Estimates from a network trained on simulations for possibly hypothetical materials (not simulated directly):

Calculations on a neutral vacancy on the antimony sublattice (V_{Sb}) in Al3SbTe2 (P3m1, No. 156) (Sb-rich) with ML-r2SCAN+rVV10 yield a defect formation energy of 3.44 eV. Calculations on a neutral B vacancy in ScSiB (P-6m2) (B-rich) with ML-r²SCAN yield a defect formation energy of 2.05 eV.